Properties predicted by machine learning for real and hypothetical materials (not calculations).

When rhombohedral Cr$_3$CoMg$_2$S$_8$ (R$\bar{3}$m, no. 166) is calculated with ML-r2SCAN meta-GGA, the effective mass of a hole (m*$_h$) is 3.8 m0.
When the dilute limit of Sn doping in cubic tungsten (Im$\bar{3}$m, no. 229) is calculated with ML-r2SCAN meta-GGA, the E$_{sol}$ relative to the pure solute element is 1.84 eV.
We ran ML-r²SCAN+rVV10 with HSE06 band edges on the point defect $\mathrm{O_{P}}$ in monoclinic Zn$_2$RbCsP$_2$S$_8$ (P2, no. 3) (remark: further charges may be stable) and found that its (0/+) charge transition level above the VBM is 1.32 eV.
When hexagonal IrFe$_3$Ta$_2$ (P6$_3$/mmc, no. 194) is calculated with ML-r2SCAN meta-GGA, the ρ(300 K) is 113 μΩ·cm.
We ran ML-r2SCAN meta-GGA on rhombohedral Ni$_3$FeGe$_4$ (R3, no. 146) and found that its bulk modulus B$_0$ is 140 GPa.
When monoclinic ZnRhSr$_2$ (P2$_1$/m, no. 11) is calculated with ML-r2SCAN meta-GGA, the estimated band gap is 0.00 eV.
We ran ML-r²SCAN and r²SCAN+rVV10 on orthorhombic Tl$_3$AsS$_3$ (C222$_1$, no. 20) and found that its total (electronic + ionic) dielectric constant is 25.2.
We ran ML-r2SCAN meta-GGA on tetragonal Ir$_{12}$FeMn$_3$ (113) (P4/mmm, no. 123) and found that its WF is 5.09 eV.
When ZrGe in contact with AlGaN$_2$ (0001) is calculated with ML-r²SCAN with HSE06 band edges (remark: this method failed a lab check), the electron Schottky barrier is 1.66 eV.
When rhombohedral BiNbTa$_{13}$P$_4$ (R$\bar{3}$m, no. 166) is calculated with ML-r2SCAN meta-GGA, the enthalpy of formation is -0.44 eV/atom.
We ran ML-r2SCAN meta-GGA on La8CuNiBi3Mo24Pt3 (Pmmm) and found that its plasma frequency ω$_p$ is 2.77 eV.
We ran ML-r2SCAN meta-GGA on TlSb3(SeO3)2F6 (P63mc) and found that its shear modulus of elasticity is 10.9 GPa.
We ran ML-r2SCAN meta-GGA on triclinic Ti$_3$Zr$_4$Hf$_2$Lu$_2$O$_{21}$ (001) (P$\bar{1}$, no. 2) and found that its surface energy is 1.23 J m-2.
When the KTaO$_3$–BaSnO$_3$ heterointerface (substrate: GdScO$_3$(001)) is calculated with an ML model of a dielectric-dependent hybrid+SOC (remark: this method failed a lab check), the E$_c$(BaSnO$_3$) - E$_c$(KTaO$_3$) is -0.42 eV.
We ran ML-r²SCAN+rVV10 on amorphous Nb-Hf-O (cation ratio Nb:Hf = 93:7) (remark: a learned potential made the glass) and found that its density is 4.40 g/cm³.
When tetragonal NiNb$_4$Ge (100) (I422, no. 97) is calculated with ML-r2SCAN meta-GGA, the WF is 4.08 eV.